Machine-learning estimates, not calculations

[ML-estimated r2SCAN] CaF2, -2 state of vacancy-mediated Si_Ca (V_Ca partner), fluorite-type: kinetic barrier to long-range diffusion = 1.54 eV
[ML-r2SCAN] ZnSe in F-43m, +1 state of the interstitial Sb atom, zinc-blende: migration energy = 0.72 eV
[surrogate r2SCAN] 4H-SiC, Mn on C moving with a neighbouring V_C [+3]: migration enthalpy = 5.49 eV
[surrogate HSE06] silicon, Cu interstitial beside Te in place of one Si atom: E_B (neutral) = 0.61 eV
[ML-estimated HSE06] 2H-WS2 in P63/mmc, strontium on the tungsten site next to an extra, interstitial hydrogen atom: binding energy with pair and constituents neutral = 1.97 eV
[estimated HSE06] quartz-type GeO2, Ca on Ge's site next to a vacancy of Ge: pair binding energy for a Fermi level at the conduction band's bottom = -2.34 eV
[estimated HSE06] zinc-blende GaSb, Y_Ga-V_Sb pair: energy lowering upon pairing, Y_Ga(0) + v_Sb(+1) → Y_Ga–v_Sb(+1) = 0.71 eV
[surrogate HSE06] crystalline InGaZnO4, with Ga and Zn ordered in rows, substitutional Ca on the Zn site directly beside substitutional Si on the Ga site: binding energy at E_F = the conduction band's bottom = 0.14 eV
[surrogate HSE06] alpha-quartz SiO2 in P3221, hafnium substituting for silicon next to zinc on the silicon site (remark: shallow levels aren't counted): transition level above valence band (0/-1) = 2.35 eV
[ML-predicted HSE06] monoclinic HfO2, Nb on Hf's site next to Ti on Hf's site: fixed-charge binding energy for Nb_Hf(-1) + Ti_Hf(-1) → Nb_Hf–Ti_Hf(-2) = -0.17 eV
[ML-r2SCAN] La2O3 in P-3m1, migration of interstitial Pd, hexagonal, charge +1: activation energy for migration = 0.84 eV
[ML-estimated HSE06] wurtzite GaN, nearest-neighbor pair of a F_i interstitial and a Cu_Ga substitution: association energy for Cu_Ga(0) + F_i(-1) → Cu_Ga–F_i(-1) = 0.97 eV
[ML-DFT-HSE06] B1 MgO, interstitial vanadium adjacent to La on the Mg site: complex binding energy ((La_Mg-vanadium_i)[3+] formed from La_Mg[+] + vanadium_i[2+], isolated defects minus complex) = -0.8 eV
[ML-estimated HSE06] hafnon, HfSiO4, B on the Si sublattice with an interstitial C atom as its nearest neighbour: binding energy (positive if they attract) (B_Si(-1) + C_i(+4) → B_Si–C_i(+3)) = 3.92 eV
[surrogate HSE06] 2H-AlN, nearest-neighbour pair of the Cl interstitial and Na on the Al sublattice (remark: shallow levels aren't counted): 0/-1 ionization level above the VBM = 1.29 eV
[ML-estimated HSE06] zinc-blende GaAs, Nb on Ga's site next to interstitial C: binding energy (positive if they attract) (Fermi level at the valence band's top) = 0.25 eV
[ML-predicted HSE06] beta-trisilicon tetranitride in P63/m, no. 176, nitrogen-site vacancy next to the vanadium interstitial: binding energy (positive if they attract) (v_N(+1) + vanadium_i(+2) → v_N–vanadium_i(+3)) = -0.48 eV
[estimated HSE06] BeO in P63mc, interstitial Cu atoms carrying total charge -1, wurtzite: diffusion barrier = 0.71 eV
[ML-estimated HSE06] HfZrO4 in Pc, Cr at an interstitial site and Fe occupying one Zr site side by side, an ordered alloy: neutral-state association energy = 3.95 eV
[ML-predicted HSE06] diamond, Fe interstitial and the Li_i defect on neighbouring sites: binding energy evaluated at the valence band's top = -0.89 eV
[ML-HSE06] zinc-blende GaP in F-43m, Mn on Ga's site next to Se on P's site: fixed-charge binding energy (q = 0) = 0.72 eV
[surrogate r2SCAN] InP in F-43m, C migration by the vacancy mechanism, zinc-blende, on In's site, paired with a vacancy of In, charge -2: energy barrier for diffusion (excluding formation) = 2.95 eV
[surrogate r2SCAN] LiTaO3 in R3c, N migration by the vacancy mechanism, rhombohedral, on O's site, paired with a vacancy of O, charge +3: hopping barrier for long-range diffusion = 1.73 eV
[ML-predicted HSE06] sapphire (Al2O3), La on Al's site next to Sr on Al's site: energy lowering upon pairing, La_Al(0) + Sr_Al(+1) → La_Al–Sr_Al(+1) = 0.77 eV
[ML-estimated HSE06] beta-Ga2O3, first-neighbour pair formed by Al substituting for Ga and substitutional Si on the O site: energy lowering upon pairing, Al_Ga(0) + Si_O(-1) → Al_Ga–Si_O(-1) = -0.3 eV
[surrogate HSE06] sinoite (Si2N2O), C_Si-Mg_Si complex (remark: shallow levels aren't counted): location of ε(+1/0) above the valence band edge = 0.62 eV
[estimated HSE06] monoclinic ZrO2, C on O's site next to In on Zr's site: complex binding energy for total charge +5 = 1.72 eV
[surrogate HSE06] In0.5Ga0.5As, with In and Ga in alternate (001) planes (the real alloy is mostly random), Fe_In substitutional defect in the first coordination shell of one N atom in place of a host As atom (remark: shallow levels aren't counted): 0/-1 ionization level above the VBM = 0.33 eV
[ML-estimated HSE06] rutile TiO2 in P42/mnm, sulfur in place of one oxygen atom next to tin replacing a titanium atom: binding energy of the pair in charge state +8 = -0.18 eV
[ML-estimated HSE06] bulk 2H-MoS2, Sn_Mo substitutional defect immediately neighbouring the K_i defect: binding energy when E_F lies at the valence band's top = 0.28 eV
[surrogate HSE06] 2H-WSe2 in P63/mmc, S-on-Se substitution and F on the Se sublattice on neighbouring sites (remark: shallow levels aren't counted): 0/-1 thermodynamic level (from VBM) = 1.35 eV
[estimated HSE06] wurtzite ZnO, first-neighbour pair formed by a single Co interstitial and the Na interstitial (remark: shallow levels aren't counted): transition level above valence band (+3/+2) = 0.81 eV